Task: estimate the ML-r2SCAN meta-GGA result for MgU₂IrBr₄O₇ (P4̄).
Answer: vibrational free energy (200 K) 28.2 meV/atom

Q: What does ML-r2SCAN meta-GGA give for S₂HN₃ (Cmc2₁)?
A: The vibrational free energy (200 K) is 123.7 meV/atom.

Task: estimate the ML-r2SCAN+rVV10 result for AlGeTe₃ (P3̄1m).
Answer: vibrational free energy (200 K) -4.8 meV/atom

Q: What does ML-r2SCAN meta-GGA give for NbIrAuZn (I4₁/amd)?
A: The vibrational free energy (200 K) is -4.1 meV/atom.

Task: estimate the ML-r2SCAN meta-GGA result for BaCoH₅ (Pnma).
Answer: vibrational free energy (200 K) 143.3 meV/atom

Task: estimate the ML-r2SCAN meta-GGA result for NbWO₆ (P2₁/c).
Answer: vibrational free energy (200 K) 57.8 meV/atom

Task: estimate the ML-r2SCAN meta-GGA result for Ca₄Y₃MnGaSe₂S₉ (P2₁/c).
Answer: vibrational free energy (200 K) 13.9 meV/atom

Q: What does ML-r2SCAN+rVV10 give for TbBiOS₂ (P4/nmm)?
A: The vibrational free energy (200 K) is 15.8 meV/atom.

Q: What does ML-r2SCAN+rVV10 give for Sr₂LaP₄ (P1̄)?
A: The vibrational free energy (200 K) is 12.5 meV/atom.

Q: What does ML-r2SCAN meta-GGA give for Li₆Hf₃TiSn₃O₁₇ (P2₁/m)?
A: The vibrational free energy (200 K) is 59.6 meV/atom.

Task: estimate the ML-r2SCAN+rVV10 result for Cs₅SiBiAs₂ (P2₁/m).
Answer: vibrational free energy (200 K) -34.3 meV/atom

Task: estimate the ML-r2SCAN meta-GGA result for Na2BaGa4Si4O16 (Iba2).
Answer: vibrational free energy (200 K) 70.6 meV/atom